Rb2HfSe3 [C2/c, #15]; ML-r2SCAN+rVV10; effective hole mass: 0.92 m0